Estimated by a model fitted to DFT

- film of vanadium(110) on olivine-structured beryllium aluminate (100): ML-r2SCAN+rVV10 (remark: this method failed a lab check: a work of adhesion's change between two substrates) ideal work of separation (W_sep) 2.1 J/m2
- I4/mmm NbGa3(112) on Pbcn Rh2O3(100): ML-r2SCAN+rVV10 (remark: this method failed a lab check: work of separation) separation work 3.1 J/m2
- hexagonal carbon(0001) on a bcc radium(110) substrate: ML-r2SCAN+rVV10 separation work 0.5 J/m2
- monoclinic zirconium tritelluride (10-1) on an AlB2-type ytterbium disilicide (10-11) substrate: ML-r2SCAN+rVV10 separation work 1.1 J/m2